Hf1 N3 V1 [Cmcm, orthorhombic] | ML-hybrid DFT (HSE06) | estimated band gap 0.20 eV